Predictions of a model fitted to DFT for real and hypothetical materials

| Crystal | Space group | Case | Method | Remark | Result |
|---|---|---|---|---|---|
| Hf$_3$O$_3$N$_2$ | Cm | Rh substitutional on Hf (RhHf), in the growth that favours it most | ML-r2SCAN with HSE06 band edges | further charges may be stable | formation energy with Fermi level in mid gap 3.93 eV |
| crystalline PtWC$_2$/a-HfSiO$_4$ interface | - | - | ML-r2SCAN meta-GGA | a learned potential made the glass; this method failed a lab check | effective work function 4.79 eV |
| CsS (101) (Immm) with a CaSnF$_6$ (01-12) (R-3) overlayer, coincidence cell 3 | - | - | ML-r2SCAN+rVV10 with HSE06 band edges | - | valence offset (film less substrate) -6.70 eV |
| amorphous SnBON (23.1 at.% Sn, 14.8 at.% B, 49.7 at.% O and 12.4 at.% N) | - | - | ML-r2SCAN+rVV10 | a learned potential made the glass | density 5.28 g/cm³ |
| monolayer PtTe$_2$ in contact with Re (0001) | - | - | ML-r2SCAN+rVV10 with HSE06 band edges | this method failed a lab check | electron barrier 0.92 eV |
| amorphous Y69Si23Al8 oxide | - | - | ML-HSE06 hybrid DFT | a learned potential made the glass | estimated gap with tail states 5.31 eV |
| Mg$_3$MoN$_4$ | Pmn2$_1$ | interstitial H atom ($\mathrm{H_{i}}$), in the growth that favours it most | ML-r2SCAN with HSE06 band edges | further charges may be stable | formation energy with Fermi level in mid gap 1.31 eV |
| InAlO3 | P63/mmc | Si on Al's site | ML-r2SCAN with HSE06 band edges | further charges may be stable | transition level above valence band (0/-1) 4.34 eV |